Properties predicted by machine learning for real and hypothetical materials (not calculations)

With ML-HSE06, we obtain for SrCaV8O20 (P1) an electronic permittivity of 4.15. Calculations on CdP2 (Pna21) with ML-r2SCAN yield an electronic permittivity by r2SCAN of 8.8. Calculations on InSc3Se6 (Cmc2_1) with ML-r2SCAN yield an electronic permittivity by r2SCAN of 8.9. With ML-HSE06, we obtain for CrSF (P-1) an electronic permittivity of 5.62. Calculations on AgBaSeCl (P4/nmm) with ML-r2SCAN yield an electronic permittivity of 4.99. With ML-r2SCANh, we obtain for VLaLi3Si3O6 (Pmn2_1) an electronic permittivity of 5.00. With ML-r2SCAN, we obtain for BaNb2O4 (Pbcn) an electronic permittivity of 8.2. With ML-HSE06, we obtain for Ba2As6O11 (P2) an electronic permittivity of 3.35. With ML-HSE06, we obtain for InTl4Cl5 (I4) an electronic permittivity of 4.48. With ML-HSE06, we obtain for V4Bi3LuO16 (C222) an electronic permittivity of 4.68. Calculations on ScYP2O8 (I-4m2) with ML-r2SCAN yield an electronic permittivity of 3.34. Calculations on SnAu3Cs4 (I-43m) with ML-r2SCAN yield an electronic permittivity of 7.52. With ML-HSE06, on the structure from r2SCANh, we obtain for Hf8O13 (R-3) an electronic permittivity in HSE06 of 6.59. With ML-HSE06, we obtain for Ag2Fe2SrF11 (P-1) an electronic permittivity of 3.17. Calculations on Co2CrO6 (Cm) with ML-r2SCAN yield an electronic permittivity of 10.3. With ML-r2SCAN, we obtain for HoTeO3Cl (Pnma) an electronic permittivity by r2SCAN of 3.39. With ML-r2SCAN, we obtain for MoVKO6 (Pnma) an electronic permittivity of 3.94. Calculations on La2SePoF2 (P4mm) with ML-HSE06 yield an electronic permittivity of 6.66. Calculations on Al2CdTe4 (Fd-3m) with ML-r2SCAN yield an electronic permittivity by r2SCAN of 9.3. Calculations on La2Ba6S3O18 (P2_1) with ML-r2SCAN yield an electronic permittivity of 3.37. Calculations on In4MnP4Se (R3m) with ML-r2SCAN and r2SCAN+rVV10 yield an electronic permittivity of 9.0. Calculations on Ca2BPN4 (Pmn2_1) with ML-HSE06 yield an electronic permittivity of 4.36. With ML-HSE06, we obtain for Mn2Sn3PtSe6S9 (P21) an electronic permittivity of 8.5. Calculations on TbFe3B4O12 (Pbca) with ML-HSE06 yield an electronic permittivity of 3.88. With ML-HSE06, on the structure from r2SCAN, we obtain for WLaN3 (C2/c) an electronic permittivity in HSE06 of 5.95. Calculations on NbMgLaBaO6 (F-43m) with ML-HSE06 yield an electronic permittivity of 4.31. With ML-r2SCAN, we obtain for Sr3AsB3O9 (R-3) an electronic permittivity of 3.29. With ML-r2SCAN, we obtain for BiCd2O6Sb (P-43m) an electronic permittivity by r2SCAN of 4.65. With ML-PBEsol+U, we obtain for cubic pyrochlore Ge2Sc2O7 an electronic permittivity of 4.80. Calculations on MnPb2O3 (Immm) with ML-HSE06 yield an electronic permittivity of 6.89. With ML-HSE06, we obtain for Y2Cl3F3 (Pca21) an electronic permittivity of 2.89. Calculations on Fe2Sr3O6 (Cmce) with ML-r2SCAN yield an electronic permittivity of 4.62.